Estimated by a model fitted to DFT

tetragonal LaOF (100) with a triclinic Ca2V2O7 (001) overlayer; surrogate r2SCAN+rVV10; work of separation: 0.92 J/m²
cubic RbI (110) with an InSe (0001) (P-6m2) overlayer; surrogate r2SCAN+rVV10; work of separation: 0.18 J/m²
tetragonal Mo2B (101) with a cubic AuZn (100) overlayer; surrogate r2SCAN+rVV10; work of separation: 3.67 J/m²
orthorhombic Ag2BaSnS4 (010) with a hexagonal Mg (0001) overlayer; surrogate r2SCAN+rVV10 (remark: this method failed a lab check: work of separation); work of separation: 0.98 J/m²
SiO2 (001) (P41212) with a hexagonal TiSe (10-10) overlayer; surrogate r2SCAN+rVV10 (remark: this method failed a lab check: work of separation); work of separation: 1.7 J/m²
P6/mmm YB2(11-20) on Pnma LaGaO3(100); surrogate r2SCAN+rVV10 (remark: this method failed a lab check: work of separation); work of separation: 3.02 J/m²
TaN-ended Ta2N (−12−11)–Pb (001) interface; surrogate r2SCAN+rVV10 (remark: this method has passed no lab check, and failed one on pairs that react); work of separation: 1.83 J/m²
chalcopyrite CaGeN2 (001) with a β′-NbRu (110) overlayer; surrogate r2SCAN+rVV10 (remark: this method failed a lab check: work of separation); work of separation: 3.34 J/m²
orthorhombic CaAg (001) with a tetragonal BaNb4O6 (001) overlayer; surrogate r2SCAN+rVV10; work of separation: 1.59 J/m²
P-3m1 SnSe2(0001) on F-43m AlAs(111)A; surrogate r2SCAN+rVV10; work of separation: 1.05 J/m²
tetragonal Ti2N (111) with a hexagonal Be (0001) overlayer; surrogate r2SCAN+rVV10; work of separation: 3.63 J/m²
L12 NbIr3 (100) with a C49 ZrSi2 (010) overlayer; surrogate r2SCAN+rVV10; work of separation: 5.57 J/m²
cubic SrS (100) with a cubic TmMg (100) overlayer; surrogate r2SCAN+rVV10 (remark: this method failed a lab check: work of separation); work of separation: 0.92 J/m²
bcc W (110) with a CsCl-type ThTe (110) overlayer; surrogate r2SCAN+rVV10; work of separation: 2.96 J/m²
hexagonal GaS (0001) with a trigonal Ge2As2Te5 (0001) overlayer; surrogate r2SCAN+rVV10; work of separation: 0.22 J/m²
cubic Rb2Se (110) with a tetragonal Cr5B3 (101) overlayer; surrogate r2SCAN+rVV10 (remark: this method failed a lab check: work of separation); work of separation: 1.23 J/m²